Machine-learning estimates, not calculations

surrogate r2SCAN+rVV10 gives P4/mbm Nb3B2(100) on Pnnm NiSb2(010) an ideal work of separation (W_sep) of 2.9 J m-2.
surrogate r2SCAN+rVV10 gives Fm-3m Rb2S(110) on Fm-3m Rb2Se(110) an ideal work of separation (W_sep) of 0.6 J m-2.
surrogate r2SCAN+rVV10 predicts that BaCl2 (100) [Pnma] covered by ZrSiO4 (110) [I41/amd] has an ideal work of separation (W_sep) of 0.9 J m-2.
surrogate r2SCAN+rVV10 predicts that Pd7Se4 (010) [P21212] covered by Tc (10-10) [P63/mmc] has an ideal work of separation (W_sep) of 3.5 J m-2.
surrogate r2SCAN+rVV10 predicts that InGaSb2 (001) [P-4m2] [zincblende (100)] covered by CuAu3 (100) [Pm-3m] (remark: this method failed a lab check: work of separation) has an ideal work of separation (W_sep) of 1.7 J m-2.
surrogate r2SCAN+rVV10 predicts that Zr5Al3C (10-10) [P63/mcm] covered by Ta2GaC (0001) [P63/mmc] has an ideal work of separation (W_sep) of 4.3 J m-2.
surrogate r2SCAN+rVV10 predicts that YP (100) [Fm-3m] covered by CoGa (110) [Pm-3m] has an ideal work of separation (W_sep) of 1.7 J m-2.
surrogate r2SCAN+rVV10 gives InP (100) [F-43m] covered by BaNb4O6 (001) [P4/mmm] (remark: this method failed a lab check: work of separation) an ideal work of separation (W_sep) of 1.4 J m-2.
surrogate r2SCAN+rVV10 gives Fm-3m TbAs(100) on P63/mcm Zr5Ge3(10-10) an ideal work of separation (W_sep) of 2.3 J m-2.
surrogate r2SCAN+rVV10 predicts that ZnPtF6 (01-12) [R-3] covered by GdTaO4 (001) [P2/c] has an ideal work of separation (W_sep) of 1.1 J m-2.
surrogate r2SCAN+rVV10 predicts that a Hf (0001) coating on BaWO4 (101) (scheelite structure) (remark: this method failed a lab check: a work of adhesion's change between two substrates) has a separation work of 0.9 J m-2.
surrogate r2SCAN+rVV10 gives Pd(111) on Na2O(111) (antifluorite structure) (remark: this method failed a lab check: a work of adhesion's change between two substrates) a separation work of 0.8 J m-2.
surrogate r2SCAN+rVV10 gives CaZrO3 (100) [Pnma] covered by YSi2 (10-11) [P6/mmm] (remark: this method failed a lab check: work of separation) an ideal work of separation (W_sep) of 1.5 J m-2.
surrogate r2SCAN+rVV10 predicts that K2PdCl6 (100) [Fm-3m] covered by HfSiS (001) [P4/nmm] (remark: this method failed a lab check: work of separation) has an ideal work of separation (W_sep) of 0.2 J m-2.
surrogate r2SCAN+rVV10 predicts that Ga2O3 (100) [C2/m] covered by TaN (11-20) [P-62m] (remark: this method failed a lab check: work of separation) has an ideal work of separation (W_sep) of 1.4 J m-2.
surrogate r2SCAN+rVV10 predicts that Sr(111) on Sr-ended SrMoO3(001) (cubic perovskite structure) (remark: this method has passed no lab check, and failed one on pairs that react) has a separation work of 0.9 J m-2.